According to ML-r2SCAN+rVV10 with HSE06 band edges, Co(0001) bonded to CdF2(110) has an electron injection barrier of 0.65 eV.